Surrogate-model predictions

| crystal | functional | remark | interfacial work of separation [J/m^2] |
|---|---|---|---|
| hexagonal niobium nitride (10-10) deposited on lithium tantalate (11-20) | ML-estimated r2SCAN+rVV10 | this method failed a lab check: work of separation | 1.91 |
| ZrRu(100) deposited on copper zinc germanium sulfide (001) | ML-estimated r2SCAN+rVV10 | this method failed a lab check: work of separation | 3.01 |
| Ti5Al2C3(0001) deposited on cubic carbon(111) | ML-estimated r2SCAN+rVV10 | this method failed a lab check: work of separation | 7.01 |
| strontium(10-11) deposited on SrAgP(10-10) | ML-estimated r2SCAN+rVV10 | this method failed a lab check: work of separation | 1.24 |
| zirconium carbide (100) deposited on Th2N2Te(101) | ML-estimated r2SCAN+rVV10 | this method failed a lab check: work of separation | 1.02 |
| film of cerium(001) on M′-fergusonite-type yttrium tantalate (010) | ML-estimated r2SCAN+rVV10 | this method failed a lab check: a work of adhesion's change between two substrates | 1.4 |
| I4/mmm Gd2BiO2(101) on P6322 Ni3N(11-21) | ML-estimated r2SCAN+rVV10 | - | 1.68 |
| vanadium phosphide (10-10) deposited on copper monotelluride (001) | ML-estimated r2SCAN+rVV10 | - | 0.46 |
| neodymium orthoborate (011) deposited on silicon(110) | ML-estimated r2SCAN+rVV10 | - | 0.94 |
| palladium(111) deposited on KTbS2(0001) | ML-estimated r2SCAN+rVV10 | this method failed a lab check: work of separation | 0.51 |
| niobium phosphide (001) deposited on Sr4As2O(001) | ML-estimated r2SCAN+rVV10 | this method failed a lab check: work of separation | 1.4 |
| molybdenum disilicide (101) deposited on lead sulfide (111) | ML-estimated r2SCAN+rVV10 | this method failed a lab check: work of separation | 0.74 |